Machine-learning estimates, not calculations

Task: estimate the ML-estimated HSE06 result for the 1NN complex of the P_Si substitutional defect with the Mn-on-Si substitution in 3C-SiC in F-43m.
Answer: energy lowering upon pairing, Mn_Si(-1) + P_Si(+1) → Mn_Si–P_Si(0) 0.6 eV

Q: What does ML-predicted HSE06 give for the first-neighbour pair formed by one Mo atom in place of a host Ga atom and P on the Sb sublattice in zinc-blende GaSb in F-43m?
A: The binding energy (positive if they attract) (between neutral defects) is 0.18 eV.

Q: What does ML-estimated HSE06 give for the Al_O-Ta_Al pair in α-Al2O3?
A: The binding energy (Fermi level at the valence band's top) is -2.52 eV.

Task: estimate the ML-HSE06 result for the nearest-neighbour configuration of Br substituting for O and S at a site normally held by O in wurtzite ZnO.
Answer: binding energy for all-neutral constituents -0.02 eV